Estimated by a model fitted to DFT

Task: estimate the estimated r2SCAN result for the +3 state of La atom at an interstitial site in GaP (zinc-blende).
Answer: diffusion barrier 1.46 eV

Q: What does estimated HSE06 give for Co atom at an interstitial site, q = +2 in rhombohedral LaAlO3?
A: The migration enthalpy is 2.15 eV.

Q: What does ML-estimated r2SCAN give for the -1 state of mobile interstitial As in Y3Al5O12 [Ia-3d] (garnet)?
A: The energy barrier for diffusion (excluding formation) is 0.72 eV.

Q: What does surrogate HSE06 give for migration of interstitial Fe in HfO2 [Pca21] (polar orthorhombic, charge +2)?
A: The diffusion barrier is 2.92 eV.

Task: estimate the surrogate HSE06 result for O substituting C and migrating via a C vacancy in the 0 charge state in SiC [F-43m] (3C).
Answer: kinetic barrier to long-range diffusion 4.02 eV

Task: estimate the ML-r2SCAN result for vacancy-mediated C diffusion in BeO [P63mc] (wurtzite, on Be's site, paired with a vacancy of Be, charge -2).
Answer: migration enthalpy 2.39 eV

Task: estimate the estimated HSE06 result for Co_int [+3] in Si2N2O (orthorhombic).
Answer: kinetic barrier to long-range diffusion 0.7 eV

Q: What does ML-predicted HSE06 give for the Hf interstitial in charge state +2 in Sc2O3 (bixbyite)?
A: The long-range migration barrier is 2.24 eV.

Task: estimate the ML-predicted HSE06 result for B migration by the vacancy mechanism in CdTe [F-43m] (zinc-blende, on Cd's site, paired with a vacancy of Cd, charge -1).
Answer: hopping barrier for long-range diffusion 2.12 eV

Task: estimate the estimated r2SCAN result for B(Ca) diffusing via V(Ca) in charge state -1 in fluorite CaF2.
Answer: diffusion barrier 1.49 eV

Task: estimate the ML-r2SCAN result for interstitial Mn diffusion in ZnSe [F-43m] (zinc-blende, charge +3).
Answer: migration barrier 0.88 eV

Task: estimate the estimated r2SCAN result for Ta-site Pt with an adjacent Ta vacancy in TaC [Fm-3m] (rock-salt).
Answer: energy barrier for diffusion (excluding formation) 4.6 eV